interface of InAlSb (25% In) with AlAsSb (87.5% Sb) (substrate: ZnTe(001)) by ML-HSE06 + SOC (remark: this method failed a lab check) -> barrier height for holes going from In0.25Al0.75Sb to AlAs0.125Sb0.875 0.3 eV
film of tetragonal LaCuOSe(101) on mullite-type Bi2Al4O9(100) by ML-r2SCAN+rVV10 with HSE06 band edges -> barrier height for holes going from LaCuOSe to Bi2Al4O9 2.2 eV
interface of SrSn0.5Ti0.5O3 with LaAl0.5Sc0.5O3 (substrate: SrTiO3(001)) by an ML model of a dielectric-dependent hybrid + SOC (remark: this method failed a lab check) -> barrier height for electrons going from SrSn0.5Ti0.5O3 to LaAl0.5Sc0.5O3 1.3 eV
amorphous (Lu2O3)0.439(MgO)0.561 by ML-r2SCAN+rVV10 (remark: a learned potential made the glass) -> E_form -3.4 eV/atom
AuGeIrS3 (space group Cmcm, #63), (111) surface by ML-r2SCAN meta-GGA -> WF 5.2 eV
Lu2Zr4O11 (space group C2/c, #15), Zr_Lu by ML-HSE06 hybrid DFT (remark: further charges may be stable) -> (-1/0) acceptor level above the valence band 5.3 eV
Rb2VCl4F2 (space group C2/m, #12) by ML-HSE06 hybrid DFT -> predicted energy band gap 3.0 eV
Ga2GeTe (space group I-42d), (110) surface by ML-RPBE -> RPBE ΔE_ads(*H) 0.3 eV
MgO2 (space group I4/mmm, #139), Cl_O by ML-HSE06 hybrid DFT (remark: further charges may be stable) -> (-1/0) acceptor level above the valence band 2.7 eV
amorphous Si91Sr9 oxynitride with 48% N by ML-r2SCAN meta-GGA (remark: a learned potential made the glass) -> dielectric constant κ (static) 7.1
As2S2Se (space group R-3m), interstitial Pd by an ML model of the study of a defect (r2SCAN+rVV10, against HSE06's band edges) (remark: further charges may be stable) -> mid-gap defect formation energy in the most favourable chemical-potential limit 1.1 eV
Mg4Ag11Be (space group Cmcm, #63), (011) surface by ML-r2SCAN meta-GGA -> surface energy γ 1.0 J/m²
amorphous Hf6Se94 (at.%) by ML-r2SCAN meta-GGA (remark: a learned potential made the glass) -> dielectric constant κ (static) 9
ordered Sb2Te1.5S1.5 (space group R3m, #160), (11-23) surface by ML-r2SCAN+D4 -> surface energy γ 0.3 J/m²
film of VSn2 on AlGaN2(0001) by ML-r2SCAN meta-GGA -> specific interfacial energy 1.3 J/m²
Y4Zr4N7 (space group P4/mbm, #127) by ML-r2SCAN meta-GGA -> predicted energy band gap 0.0 eV
amorphous Ga7Ge8Te85 (at.%) by ML-r2SCAN+D3 (remark: a learned potential made the glass) -> E_form 0.0 eV/atom
NbS2–ML MoTe2 interface by ML-r2SCAN+rVV10 -> Wad (unrelaxed) 0.4 J/m²
RbAlTiO4 (space group Pna21, #33), (100) surface by ML-r2SCAN meta-GGA -> ionization potential 5.7 eV
Cs2TeSe4 (space group C2, #5), (001) surface, from the bulk band edges by ML-r2SCAN+rVV10 -> ionization potential 4.1 eV
Zr (space group P6/mmm, #191), dilute Ag impurity by ML-r2SCAN meta-GGA -> heat of solution ΔH_sol from the pure element 0.3 eV
Pd5Zn4Li (space group P4/mmm) by ML-r2SCAN meta-GGA -> heat of formation -0.6 eV/atom
Ru in the Ta matrix (T = 800 K) by ML-r2SCAN meta-GGA -> GB segregation free energy -0.4 eV
Mo(110)/C(001) (diamond structure) by ML-r2SCAN+rVV10 with HSE06 band edges -> n-type barrier height 4.3 eV